These calculated values have been blurred a little, so none is exact.

Property: ΔE vs. main interface site (Ga site, 3rd atomic layer of GaAs); system: substitutional Cd on the Ga or In site at the In0.25Ga0.75As/GaAs(001) heterointerface (1.56×10¹⁴ cm⁻²); approximate r²SCAN value: 0.21 eV.
Approximate r2SCAN+rVV10 with HSE06 band edges Schottky barrier to the conduction band for a MnIr(110)/rhombohedral InSe(0001) stack (remark: this method failed a lab check: a barrier's change between two metals on one substrate): 0.06 eV.
[approximate r²SCAN] The unrelaxed Wad for a LuTa/a-Al2O3 stack (remark: a learned potential made the glass) is 3.17 J m-2.
The approximate r²SCAN prediction for the formation energy of a vacancy of the Ge–vacancy pair moving on the W sublattice in bcc W is about 3.53 eV.
